Machine-learning estimates, not calculations

Crystal, Functional, Remark, Work of separation W_sep [J m-2]
InP(100) on a Cu2ZnGeTe4(001) substrate, ML-r²SCAN+rVV10, -, 1.6
interface between Ce(001) and N-terminated ε-Fe2N-structured Ta2N(11−21), ML-r²SCAN+rVV10, "this method has passed no lab check, and failed one on pairs that react", 2.88
Ga(010) on Ta2Si(112) (CuAl2 structure), ML-r²SCAN+rVV10, "this method has passed no lab check, and failed one on pairs that react", 2.9
NbB2(10-11) on a BaMg2As2(0001) substrate, ML-r²SCAN+rVV10, this method failed a lab check: work of separation, 1.25
Zr5Al3C(10-10) on a tetragonal BaTiO3(110) substrate, ML-r²SCAN+rVV10, this method failed a lab check: work of separation, 1.9
I4/mmm Ca4P2O(101) on Fm-3m BaF2(111), ML-r²SCAN+rVV10, -, 0.85
Cmcm TaB(001) on Pnma SnSe(100), ML-r²SCAN+rVV10, this method failed a lab check: work of separation, 1.85
Ba3SnO(111) on an AlP(100) substrate, ML-r²SCAN+rVV10, this method failed a lab check: work of separation, 1.94